Q: What does ML-DFT-r2SCAN give for Ce14Mg5Ge15 [Pnma, No. 62]?
A: The resistivity–mean free path product (ρλ) is 100 ×10⁻¹⁶ Ω m².

Q: What does ML-DFT-r2SCAN give for Sc6Sb3AsSe2 [C2/m, No. 12]?
A: The resistivity–mean free path product (ρλ) is 21.9 ×10⁻¹⁶ Ω m².

Q: What does ML-DFT-r2SCAN give for Sr3Mg3As2P2Pt14 [P-62m, No. 189]?
A: The resistivity–mean free path product (ρλ) is 28.9 ×10⁻¹⁶ Ω m².

Task: estimate the ML-DFT-r2SCAN result for Zr2Co4NiSnPt [Pmmm, No. 47].
Answer: resistivity–mean free path product (ρλ) 37.8 ×10⁻¹⁶ Ω m²

Task: estimate the ML-DFT-r2SCAN result for Ce2PbH2 [I4/mmm, No. 139].
Answer: resistivity–mean free path product (ρλ) 54.4 ×10⁻¹⁶ Ω m²

Task: estimate the ML-DFT-r2SCAN result for CsPd2H4 [I4/mmm, No. 139].
Answer: resistivity–mean free path product (ρλ) 31.7 ×10⁻¹⁶ Ω m²

Task: estimate the ML-DFT-r2SCAN result for Hf4Mo3 [C2/m, No. 12].
Answer: resistivity–mean free path product (ρλ) 12.4 ×10⁻¹⁶ Ω m²

Task: estimate the ML-DFT-r2SCAN result for YHf3ScIn3Cu4 [Pmc2_1, No. 26].
Answer: resistivity–mean free path product (ρλ) 31.5 ×10⁻¹⁶ Ω m²

Task: estimate the ML-r2SCAN+rVV10 result for Sc4CrGaTe3 [Amm2, No. 38].
Answer: resistivity–mean free path product (ρλ) 50.3 ×10⁻¹⁶ Ω m²

Q: What does ML-DFT-r2SCAN give for Zr3Mg3O [Fd-3m, No. 227]?
A: The resistivity–mean free path product (ρλ) is 27.4 ×10⁻¹⁶ Ω m².

Q: What does ML-DFT-r2SCAN give for Ca2Hf2Al3Ag3Ge6 [P6_3mc, No. 186]?
A: The resistivity–mean free path product (ρλ) is 74 ×10⁻¹⁶ Ω m².

Task: estimate the ML-DFT-r2SCAN result for PtRu4Zn5 [P4/mmm].
Answer: resistivity–mean free path product (ρλ) 8.2 ×10⁻¹⁶ Ω m²

Task: estimate the ML-DFT-r2SCAN result for Y2Cu7Al3 [P2/m, No. 10].
Answer: resistivity–mean free path product (ρλ) 12.4 ×10⁻¹⁶ Ω m²

Task: estimate the ML-DFT-r2SCAN result for Pr2Ni4GeP3 [P4mm].
Answer: resistivity–mean free path product (ρλ) 14.5 ×10⁻¹⁶ Ω m²

Task: estimate the ML-DFT-r2SCAN result for DyFe4Si2 [Pnnm, No. 58].
Answer: resistivity–mean free path product (ρλ) 21.3 ×10⁻¹⁶ Ω m²

Q: What does ML-DFT-r2SCAN give for Au2Pd3Al9 [C2/c, No. 15]?
A: The resistivity–mean free path product (ρλ) is 25.9 ×10⁻¹⁶ Ω m².

Q: What does ML-r2SCAN+rVV10 give for CsCeCoTe3 [Cmcm]?
A: The resistivity–mean free path product (ρλ) is 130 ×10⁻¹⁶ Ω m².

Task: estimate the ML-DFT-r2SCAN result for Sc3Ru4In [Im-3m, No. 229].
Answer: resistivity–mean free path product (ρλ) 8.7 ×10⁻¹⁶ Ω m²

Task: estimate the ML-DFT-r2SCAN result for Mg6Ir5Cu [P2/m, No. 10].
Answer: resistivity–mean free path product (ρλ) 11.5 ×10⁻¹⁶ Ω m²

Q: What does ML-DFT-r2SCAN give for NbRhAl2 [I4/mmm, No. 139]?
A: The resistivity–mean free path product (ρλ) is 14.5 ×10⁻¹⁶ Ω m².

Q: What does ML-DFT-r2SCAN give for Ca2ScCo9 [P4/mmm, No. 123]?
A: The resistivity–mean free path product (ρλ) is 16.9 ×10⁻¹⁶ Ω m².

Q: What does ML-DFT-r2SCAN give for LaLi3Ti4O12 [Im-3, No. 204]?
A: The resistivity–mean free path product (ρλ) is 34.0 ×10⁻¹⁶ Ω m².

Task: estimate the ML-DFT-r2SCAN result for Sr4Zn6SiP [Imm2, No. 44].
Answer: resistivity–mean free path product (ρλ) 27.1 ×10⁻¹⁶ Ω m²

Task: estimate the ML-DFT-r2SCAN result for La3Cu2Zn [P4/mmm].
Answer: resistivity–mean free path product (ρλ) 12.9 ×10⁻¹⁶ Ω m²